Approximate values from a learned model for real and hypothetical materials

| crystal | symmetry | case | theory | half the trace of the surface stress tensor (tensile positive) [N/m] |
|---|---|---|---|---|
| HoO4V | No. 141 | (110) surface | ML-DFT (r2SCAN) | 1.8 |